Approximate values: calculated results with some random noise added.

With exchange and correlation described by approximate r2SCAN, the shift of ΔE_v and ΔE_c (Ge − Si₀.₂₅Ge₀.₇₅) for Sn in place of Ge or Si at the interface of Ge on Si0.25Ge0.75(001) (1.59×10¹⁴ per cm²) (remark: the alloy is an ordered stand-in) is about 0.01 eV.
What does approximate HSE06 give for the shift of the VBO and CBO (In₀.₅Al₀.₅P − In₀.₅Ga₀.₅P) of Sb_P at the In₀.₅Al₀.₅P/In₀.₅Ga₀.₅P(001) interface (1.55×10¹⁴ per cm²)? -0.01 eV.
Q: What is the approximate HSE06 shift of the VBO and CBO (In₀.₂₅Ga₀.₇₅As − GaAs) for Bi_As at the In₀.₂₅Ga₀.₇₅As/GaAs(001) interface (1.56×10¹⁴ per cm²)? A: about 0.01 eV.
The short answer is that the approximate HSE06 shift of the VBO and CBO (In₀.₅Ga₀.₅P − GaAs) for Al incorporated on Ga or In sites at the In₀.₅Ga₀.₅P/GaAs(001) heterojunction interface (1.56×10¹⁴ per cm²) is -0.02 eV.
Next is C in place of Ge or Si at the interface of Si on Si0.75Ge0.25(001) (1.66×10¹⁴ per cm²) (remark: the alloy is an ordered stand-in), where approximate HSE06 puts the shift of ΔE_v and ΔE_c (Si − Si₀.₇₅Ge₀.₂₅) at about 0.0 eV.
Property: shift of the VBO and CBO (In₀.₂₅Ga₀.₇₅As − GaAs); system: B incorporated on Ga or In sites at the In₀.₂₅Ga₀.₇₅As/GaAs(001) heterojunction interface (1.56×10¹⁴ per cm²); approximate r2SCAN value: 0.02 eV.
